Machine-learning estimates for materials that may not exist.

Calculations on the orthorhombic OsP2 (010)/cubic SnF3 (111) heterojunction with ML-r²SCAN+rVV10 with HSE06 band edges yield a conduction band offset (film relative to the substrate) of -1.25 eV.
With ML-r²SCAN+rVV10 with HSE06 band edges, we obtain for the rock-salt NaI (100)/trirutile ZnSb2O6 (100) heterojunction a conduction band offset (film relative to the substrate) of 3.74 eV.
Calculations on C2/m ZnV2O6(001) on I41/amd TiO2(112), fit 3 with ML-r²SCAN+rVV10 with HSE06 band edges yield a conduction band offset (film relative to the substrate) of 0.13 eV.
Calculations on the tetragonal Zr3GeO8 (001)/tetragonal MgH2 (100) heterojunction with ML-r²SCAN+rVV10 with HSE06 band edges yield a conduction band offset (film relative to the substrate) of -0.46 eV.
Calculations on the orthorhombic KAuO2 (010)/cubic Cs2PtCl6 (110) heterojunction, lattice match 2 with ML-r²SCAN+rVV10 with HSE06 band edges yield a conduction band offset (film relative to the substrate) of 1.68 eV.
With ML-r²SCAN+rVV10 with HSE06 band edges, we obtain for the α-AlAsO4 (10-12)/cubic BAs (110) heterojunction a conduction band offset (film relative to the substrate) of 0.28 eV.
Calculations on the monoclinic ZrSe3 (001)/trigonal CaMg2N2 (0001) heterojunction with ML-r²SCAN+rVV10 with HSE06 band edges yield a conduction band offset (film relative to the substrate) of -2.61 eV.
Calculations on the cubic PbSe (111)/cubic C (110) heterojunction, lattice match 3 with ML-r²SCAN+rVV10 with HSE06 band edges yield a conduction band offset (film relative to the substrate) of -3.27 eV.